Output of a DFT surrogate for materials that may not exist (not simulated directly):

According to ML-r2SCAN, a-SiO<sub>2</sub>/a-HfO<sub>2</sub> (oxide layer: 75% Na + 25% Rb) (remark: a learned potential made the glass; this method failed a lab check; the HfO2 is largely crystalline) has a V<sub>t</sub> shift of -1.846 V.
According to ML-r2SCAN, a-SiO<sub>2</sub>/a-HfO<sub>2</sub> (oxide layer: 50% Ca + 50% Bi) (remark: a learned potential made the glass; this method failed a lab check; the HfO2 is largely crystalline) has a V<sub>t</sub> shift of -0.858 V.
According to ML-r2SCAN, a-SiO<sub>2</sub>/a-HfO<sub>2</sub> (oxide layer: 75% Dy + 25% Ce) (remark: a learned potential made the glass; this method failed a lab check; the HfO2 is largely crystalline) has a V<sub>t</sub> shift of -0.437 V.
At the ML-r2SCAN level, a-SiO<sub>2</sub>/a-HfO<sub>2</sub> (oxide layer: 75% Nb + 25% Th) (remark: a learned potential made the glass; this method failed a lab check; the HfO2 is largely crystalline) shows a V<sub>t</sub> shift of -0.201 V.
According to ML-r2SCAN, amorphous SiO2/HfO2 with an oxide layer of 75% Gd and 25% Y (remark: a learned potential made the glass; this method failed a lab check; the HfO2 is largely crystalline) has a V<sub>t</sub> shift of -0.439 V.
According to ML-r2SCAN, amorphous SiO2/HfO2 with an oxide layer of 75% Al and 25% Sn (remark: a learned potential made the glass; this method failed a lab check; the HfO2 is largely crystalline) has a V<sub>t</sub> shift of 0.088 V.
According to ML-r2SCAN, a-SiO<sub>2</sub>/a-HfO<sub>2</sub> (oxide layer: 75% Ge + 25% Pr) (remark: a learned potential made the glass; this method failed a lab check; the HfO2 is largely crystalline) has a V<sub>t</sub> shift of -0.215 V.
According to ML-r2SCAN, a-SiO<sub>2</sub>/a-HfO<sub>2</sub> (oxide layer: 75% Rb + 25% Sr) (remark: a learned potential made the glass; this method failed a lab check; the HfO2 is largely crystalline) has a V<sub>t</sub> shift of -2.014 V.
At the ML-r2SCAN level, a stack with Gd oxide between amorphous SiO<sub>2</sub> and amorphous HfO<sub>2</sub> (remark: a learned potential made the glass; this method failed a lab check; the HfO2 is largely crystalline) shows a V<sub>t</sub> shift of -0.446 V.
According to ML-r2SCAN, amorphous SiO2/HfO2 with an oxide layer of 50% Ac and 50% La (remark: a learned potential made the glass; this method failed a lab check; the HfO2 is largely crystalline) has a V<sub>t</sub> shift of -0.630 V.
At the ML-r2SCAN level, amorphous SiO2/HfO2 with an oxide layer of 75% Ho and 25% Te (remark: a learned potential made the glass; this method failed a lab check; the HfO2 is largely crystalline) shows a V<sub>t</sub> shift of -0.391 V.
According to ML-r2SCAN, a-SiO<sub>2</sub>/a-HfO<sub>2</sub> (oxide layer: 75% Be + 25% La) (remark: a learned potential made the glass; this method failed a lab check; the HfO2 is largely crystalline) has a V<sub>t</sub> shift of -0.168 V.